Machine-learning estimates, not calculations

Task: estimate the estimated HSE06 hybrid DFT result for the (Ag_{Ga}–Ga_{As}) defect complex in zinc-blende GaAs (#216).
Answer: binding energy (positive if they attract) (Ag_Ga(0) + Ga_As(+1) → Ag_Ga–Ga_As(+1)) 1.29 eV

Task: estimate the surrogate HSE06 hybrid DFT result for W on Ga's site next to a vacancy of Sb in zinc-blende GaSb (F-43m).
Answer: binding energy (positive if they attract) (W_Ga(+1) + v_Sb(-1) → W_Ga–v_Sb(0)) 1.1 eV